Formula & Symmetry & Theory & Hole mass [m_e] \\
\hline
trigonal cadmium metaphosphate & P-31m & ML-r2SCAN meta-GGA & 1.95 \\